# Output of a DFT surrogate

[an ML model of a dielectric-dependent hybrid + SOC] CaSnO3/BiSc0.25Lu0.75O3 on SrTiO3(001) (remark: this method failed a lab check): conduction band lineup (BiSc0.25Lu0.75O3 measured from CaSnO3) = 0.40 eV
[an ML model of a dielectric-dependent hybrid + SOC] β-Al1.25In0.25Ga0.5O3/β-Ga1.5Al0.5O3, pseudomorphic on β-Al0.5In0.25Ga1.25O3(010) (remark: this method failed a lab check): conduction band lineup (β-Al0.5Ga1.5O3 measured from β-Al1.25In0.25Ga0.5O3) = -0.27 eV
[an ML model of a dielectric-dependent hybrid + SOC] Ba0.5Pb0.5Hf0.75Ge0.25O3/KNbO3 on YInO3(001) (remark: this method failed a lab check): conduction band lineup (KNbO3 measured from Ba0.5Pb0.5Hf0.75Ge0.25O3) = -1.87 eV
[an ML model of a dielectric-dependent hybrid + SOC] AgNb0.5Ta0.5O3/Sr0.5Ba0.5TiO3, pseudomorphic on SrTiO3(001) (remark: this method failed a lab check): conduction band lineup (Ba0.5Sr0.5TiO3 measured from AgTa0.5Nb0.5O3) = 0.19 eV
[an ML model of a dielectric-dependent hybrid + SOC] SrTiO3/YInO3, pseudomorphic on Ca0.5Pb0.5Sn0.5Ti0.5O3(001) (remark: this method failed a lab check): conduction band lineup (YInO3 measured from SrTiO3) = 1.35 eV
[an ML model of a dielectric-dependent hybrid + SOC] BiInO3/CaSnO3 on PrScO3(001) (remark: this method failed a lab check): conduction band lineup (CaSnO3 measured from BiInO3) = -0.34 eV
[an ML model of a dielectric-dependent hybrid + SOC] KNb0.75Ta0.25O3/BiScO3, pseudomorphic on SrTiO3(001) (remark: this method failed a lab check): conduction band lineup (BiScO3 measured from KTa0.25Nb0.75O3) = 1.40 eV
[an ML model of a dielectric-dependent hybrid + SOC] β-Al1.25In0.25Ga0.5O3/β-Ga0.5Al1.5O3, pseudomorphic on β-Al1.25Ga0.75O3(010) (remark: this method failed a lab check): conduction band lineup (β-Al1.5Ga0.5O3 measured from β-Al1.25In0.25Ga0.5O3) = 0.87 eV
[an ML model of a dielectric-dependent hybrid + SOC] PbTi0.5Zr0.5O3/Pb0.5Ba0.5TiO3, pseudomorphic on NdScO3(001) (remark: this method failed a lab check): conduction band lineup (Ba0.5Pb0.5TiO3 measured from PbZr0.5Ti0.5O3) = -0.72 eV
[an ML model of a dielectric-dependent hybrid + SOC] BaTi0.5Sn0.5O3/K0.5Na0.5Ta0.5Nb0.5O3, pseudomorphic on Ba0.5Pb0.5TiO3(001) (remark: this method failed a lab check): conduction band lineup (K0.5Na0.5Ta0.5Nb0.5O3 measured from BaSn0.5Ti0.5O3) = -1.43 eV
[an ML model of a dielectric-dependent hybrid + SOC] SrHf0.25Sn0.75O3/La0.5Bi0.5Sc0.5Lu0.5O3 on SrTiO3(001) (remark: this method failed a lab check): conduction band lineup (La0.5Bi0.5Sc0.5Lu0.5O3 measured from SrHf0.25Sn0.75O3) = -0.19 eV
[an ML model of a dielectric-dependent hybrid + SOC] KSbO3/Y0.5La0.5ScO3, pseudomorphic on SrTiO3(001) (remark: this method failed a lab check): conduction band lineup (La0.5Y0.5ScO3 measured from KSbO3) = 3.95 eV
[an ML model of a dielectric-dependent hybrid + SOC] LaIn0.75Al0.25O3/KSb0.75Ta0.25O3, pseudomorphic on LaScO3(001) (remark: this method failed a lab check): conduction band lineup (KTa0.25Sb0.75O3 measured from LaAl0.25In0.75O3) = -3.13 eV
[an ML model of a dielectric-dependent hybrid + SOC] β-Al0.5In0.5GaO3/β-Al0.75Ga1.25O3 on β-Al1.25Ga0.75O3(010) (remark: this method failed a lab check): conduction band lineup (β-Al0.75Ga1.25O3 measured from β-Al0.5In0.5GaO3) = 1.07 eV
[an ML model of a dielectric-dependent hybrid + SOC] Sr0.5Pb0.5Zr0.25Hf0.75O3/BiScO3, pseudomorphic on Ba0.5Sr0.5Zr0.25Hf0.75O3(001) (remark: this method failed a lab check): conduction band lineup (BiScO3 measured from Sr0.5Pb0.5Zr0.25Hf0.75O3) = -0.98 eV
[an ML model of a dielectric-dependent hybrid + SOC] β-Al0.75In0.5Ga0.75O3/β-Ga2O3, pseudomorphic on β-Al0.5Ga1.5O3(−201) (remark: this method failed a lab check): conduction band lineup (β-Ga2O3 measured from β-Al0.75In0.5Ga0.75O3) = -0.14 eV
[an ML model of a dielectric-dependent hybrid + SOC] La0.5Bi0.5Al0.25Sc0.75O3/Na0.5K0.5NbO3, pseudomorphic on KTaO3(001) (remark: this method failed a lab check): conduction band lineup (K0.5Na0.5NbO3 measured from La0.5Bi0.5Al0.25Sc0.75O3) = -1.52 eV
[an ML model of a dielectric-dependent hybrid + SOC] β-Al1.25Ga0.75O3/β-Al0.5In0.5GaO3 on β-AlGaO3(−201) (remark: this method failed a lab check): conduction band lineup (β-Al0.5In0.5GaO3 measured from β-Al1.25Ga0.75O3) = -1.10 eV
[an ML model of a dielectric-dependent hybrid + SOC] NaTa0.25Sb0.75O3/SrTiO3 on SrTiO3(001) (remark: this method failed a lab check): conduction band lineup (SrTiO3 measured from NaTa0.25Sb0.75O3) = 0.13 eV
[an ML model of a dielectric-dependent hybrid + SOC] LaY0.75Al0.25O3/LaScO3, pseudomorphic on LaSc0.25In0.75O3(001) (remark: this method failed a lab check): conduction band lineup (LaScO3 measured from LaAl0.25Y0.75O3) = -0.57 eV
[an ML model of a dielectric-dependent hybrid + SOC] β-Ga1.75Al0.25O3/β-Al1.25In0.25Ga0.5O3, pseudomorphic on β-Al0.75Ga1.25O3(001) (remark: this method failed a lab check): conduction band lineup (β-Al1.25In0.25Ga0.5O3 measured from β-Al0.25Ga1.75O3) = 0.45 eV
[an ML model of a dielectric-dependent hybrid + SOC] β-Ga1.75In0.25O3/β-Al1.25In0.5Ga0.25O3, pseudomorphic on β-In0.25Ga1.75O3(001) (remark: this method failed a lab check): conduction band lineup (β-Al1.25In0.5Ga0.25O3 measured from β-In0.25Ga1.75O3) = 0.60 eV
[an ML model of a dielectric-dependent hybrid + SOC] SrHf0.5Ti0.5O3/KTa0.75Nb0.25O3 on NdScO3(001) (remark: this method failed a lab check): conduction band lineup (KTa0.75Nb0.25O3 measured from SrHf0.5Ti0.5O3) = -1.14 eV
[an ML model of a dielectric-dependent hybrid + SOC] β-Al0.25In0.5Ga1.25O3/β-Al1.25In0.5Ga0.25O3, pseudomorphic on β-AlIn0.5Ga0.5O3(−201) (remark: this method failed a lab check): conduction band lineup (β-Al1.25In0.5Ga0.25O3 measured from β-Al0.25In0.5Ga1.25O3) = 0.63 eV
[an ML model of a dielectric-dependent hybrid + SOC] β-Ga1.5Al0.5O3/β-Al0.75In0.5Ga0.75O3, pseudomorphic on β-Al0.5In0.25Ga1.25O3(001) (remark: this method failed a lab check): conduction band lineup (β-Al0.75In0.5Ga0.75O3 measured from β-Al0.5Ga1.5O3) = -0.27 eV
[an ML model of a dielectric-dependent hybrid + SOC] Bi0.5Y0.5ScO3/AgTaO3, pseudomorphic on SrTiO3(001) (remark: this method failed a lab check): conduction band lineup (AgTaO3 measured from Y0.5Bi0.5ScO3) = -1.33 eV
[an ML model of a dielectric-dependent hybrid + SOC] Na0.5K0.5NbO3/PbTi0.25Hf0.75O3, pseudomorphic on La0.5Y0.5ScO3(001) (remark: this method failed a lab check): conduction band lineup (PbHf0.75Ti0.25O3 measured from K0.5Na0.5NbO3) = 1.00 eV
[an ML model of a dielectric-dependent hybrid + SOC] LaScO3/LaGa0.5In0.5O3 on Ba0.5Sr0.5ZrO3(001) (remark: this method failed a lab check): conduction band lineup (LaGa0.5In0.5O3 measured from LaScO3) = -1.07 eV
[an ML model of a dielectric-dependent hybrid + SOC] KNbO3/PbZr0.75Ti0.25O3 on LaInO3(001) (remark: this method failed a lab check): conduction band lineup (PbZr0.75Ti0.25O3 measured from KNbO3) = 1.12 eV
[an ML model of a dielectric-dependent hybrid + SOC] AgTaO3/SrTiO3, pseudomorphic on BaSnO3(001) (remark: this method failed a lab check): conduction band lineup (SrTiO3 measured from AgTaO3) = -0.17 eV
[an ML model of a dielectric-dependent hybrid + SOC] KNbO3/PbZrO3, pseudomorphic on SrTiO3(001) (remark: this method failed a lab check): conduction band lineup (PbZrO3 measured from KNbO3) = 1.19 eV
[an ML model of a dielectric-dependent hybrid + SOC] β-AlGaO3/β-Al0.5In0.25Ga1.25O3, pseudomorphic on β-Al0.5Ga1.5O3(−201) (remark: this method failed a lab check): conduction band lineup (β-Al0.5In0.25Ga1.25O3 measured from β-AlGaO3) = -0.61 eV